zinc phosphorus triselenide (C2/m), (010) face, from the bulk band edges / ML-r²SCAN+rVV10 / ionization potential (IP) 5.77 eV
NaMgBi (F-43m) / ML-r2SCAN / optical dielectric constant calculated with r2SCAN 10.2
film of ScS(100) (Fm-3m) on ZnSiAs2(110) (I-42d) / ML-r²SCAN+rVV10 (remark: this method failed a lab check) / work of separation (WoS) 0.99 J/m²
La2CdZnO4BrCl (Pm), (110) face / ML-r²SCAN+rVV10 / E_surf 0.80 J/m²
ZnSi7Sn3O18 (P-4n2) / ML-HSEsol / ε_s 8.9
Mg(NO3)2 (Pbca), (001) surface / ML-r²SCAN+U+rVV10 / ionization potential (IP) 8.22 eV
InGaAs (In content 50%)–Si heterointerface grown on GaAs(001) / ML-HSE06 + spin-orbit coupling (remark: this method failed a lab check) / valence band lineup (In0.5Ga0.5As measured from Si) 0.29 eV
Ba8AsP3Cl4 (R-3m) / ML-r²SCAN+rVV10 / effective mass of a hole (m*_h) 5.0 m_e
CdGaPS (R3m), Te at the P position / ML-r²SCAN with HSE06 band edges (remark: further charges may be stable) / charge-state transition level (0/-) referenced to the VBM 2.30 eV
KCeBe2H8 (P1) / ML-HSE06 / predicted energy gap 3.43 eV
ThRhSb (F-43m), at 300 K / ML-r²SCAN+rVV10 / monoisotopic lattice thermal conductivity 4.1 W/m-K
SrZrO3/BaZr0.5Sn0.5O3 on NdScO3(001) / an ML model of a dielectric-dependent hybrid + spin-orbit coupling (remark: this method failed a lab check) / valence band lineup (SrZrO3 measured from BaZr0.5Sn0.5O3) 0.11 eV
PtFe2 (Pnnm) / ML-PBEsol + spin-orbit coupling / bulk resistivity at room temperature 10.2 μΩ·cm
Zr6Ta14Te27Se6 (I-4m2) / ML-r²SCAN+rVV10 / heat of formation -0.69 eV per atom
DyGaSn (P63/mmc) / ML-r2SCAN / heat of formation -0.60 eV per atom
Fe3Sb4O6F6 (R3m), (24-61) face, from the bulk band edges / ML-r²SCAN+U / ionization potential (IP) 4.80 eV